Neural-network predictions for real and hypothetical materials (not simulated directly).

Formula & Space group & Case & Method & Barrier height for migration [eV] \\
\hline
CaCO3·H2O & Cmcm, orthorhombic & oxygen diffusion via vacancies, ion charge: -2, path: the easiest & ML-r2SCAN on a learned potential's paths & 0.63 \\
thorium monoxide & P-62m, hexagonal & oxygen diffusion via vacancies, path: the easiest & ML-r2SCAN on a learned potential's paths & 2.26 \\